Estimates for ideal, clean interfaces

[ML-r2SCAN+rVV10] orthorhombic TiGe2(001) on a fcc Pb(110) substrate: W_sep = 1.27 J/m^2
[ML-r2SCAN+rVV10] Pmn21 WTe2(001) on I-4 BPO4(100) (remark: this method failed a lab check: work of separation): W_sep = 0.18 J/m^2
[ML-r2SCAN+rVV10] cubic Sr3SnO(100) on a HfO2(001) [Pbca] substrate (remark: this method failed a lab check: work of separation): W_sep = 1.88 J/m^2
[ML-r2SCAN+rVV10] hexagonal MoC(11-20) on a rhombohedral B13C2(01-12) substrate: W_sep = 5.03 J/m^2
[ML-r2SCAN+rVV10] OsB2(110) (ruthenium diboride type) with a Pd(001) overlayer (remark: this method has passed no lab check, and failed one on pairs that react): W_sep = 4.09 J/m^2
[ML-r2SCAN+rVV10] P4/mmm PdHg(111) on P31c Si3N4(10-10) (remark: this method failed a lab check: work of separation): W_sep = 1.85 J/m^2
[ML-r2SCAN+rVV10] orthorhombic Ag2SeO4(001) on an orthorhombic SrCO3(001) substrate: W_sep = 0.7 J/m^2
[ML-r2SCAN+rVV10] monoclinic NbSb2(10-1) on a cubic Mo3Ga(111) substrate: W_sep = 2.52 J/m^2
[ML-r2SCAN+rVV10] B2 YAg(110) on an orthorhombic ScSi(010) substrate: W_sep = 1.92 J/m^2
[ML-r2SCAN+rVV10] hexagonal Nd(0001) on a D022 NbGa3(112) substrate: W_sep = 2.68 J/m^2
[ML-r2SCAN+rVV10] SiC(100) [F-43m] on a cubic CoCr2O4(100) substrate: W_sep = 6.67 J/m^2
[ML-r2SCAN+rVV10] tetragonal Hf3Si2(110) on a hexagonal Ru7B3(0001) substrate: W_sep = 5.43 J/m^2
[ML-r2SCAN+rVV10] TaN(11−20) (ε-TaN structure) with a La(001) overlayer (remark: this method has passed no lab check, and failed one on pairs that react): W_sep = 2.6 J/m^2
[ML-r2SCAN+rVV10] P63/mmc Ti2GaC(0001) on P-6m2 LiPd(10-11): W_sep = 3.44 J/m^2
[ML-r2SCAN+rVV10] orthorhombic Pt3Ge2(001) on a cubic Cs2SnCl6(111) substrate (remark: this method failed a lab check: work of separation): W_sep = 0.3 J/m^2
[ML-r2SCAN+rVV10] Pm-3m ScPd3(111) on Pm-3m BaNbO3(100): W_sep = 1.99 J/m^2
[ML-r2SCAN+rVV10] tetragonal TaP(101) on a tetragonal HfH2(112) substrate: W_sep = 2.77 J/m^2
[ML-r2SCAN+rVV10] rock-salt PaAs(100) on a fcc Cu(111) substrate: W_sep = 2.23 J/m^2
[ML-r2SCAN+rVV10] Im-3m V(110) on Fd-3m La2Hf2O7(110) (remark: this method failed a lab check: work of separation): W_sep = 1.46 J/m^2
[ML-r2SCAN+rVV10] orthorhombic BaPd(010) on a half-Heusler YPtSb(110) substrate (remark: this method failed a lab check: work of separation): W_sep = 1.26 J/m^2
[ML-r2SCAN+rVV10] hexagonal Dy(10-10) on a bcc Li(100) substrate: W_sep = 1.29 J/m^2
[ML-r2SCAN+rVV10] hexagonal YCu5(10-10) on an α-BiTaO4(100) substrate (remark: this method failed a lab check: work of separation): W_sep = 2.69 J/m^2
[ML-r2SCAN+rVV10] 4H SiC(11-20) on an orthorhombic AlInN2(010) [wurtzite (10-10)] substrate: W_sep = 2.68 J/m^2
[ML-r2SCAN+rVV10] cubic YP(100) on an α-Pt2Si(101) substrate: W_sep = 1.9 J/m^2
[ML-r2SCAN+rVV10] Pnnm Pd2B(010) on Pm-3m KMgH3(110) (remark: this method failed a lab check: work of separation): W_sep = 1.59 J/m^2
[ML-r2SCAN+rVV10] B2 TiTc(111) on a hexagonal Sr(0001) substrate: W_sep = 2.44 J/m^2
[ML-r2SCAN+rVV10] L21 Co2MnAl(111) on a cubic MgAg(100) substrate: W_sep = 3.06 J/m^2
[ML-r2SCAN+rVV10] P21/c NdSe2(100) on Fm-3m GeTe(100): W_sep = 0.78 J/m^2
[ML-r2SCAN+rVV10] Pm-3m MgAg(110) on Pm-3m ThTe(111): W_sep = 1.6 J/m^2
[ML-r2SCAN+rVV10] tetragonal NbP(001) on a tetragonal Mo5Si3(110) substrate: W_sep = 4.8 J/m^2
[ML-r2SCAN+rVV10] rhombohedral Y2C(0001) on a hexagonal TaSi2(10-10) substrate: W_sep = 3.05 J/m^2
[ML-r2SCAN+rVV10] Imma BaAg2(011) on P6/mmm YCo5(11-21): W_sep = 2.01 J/m^2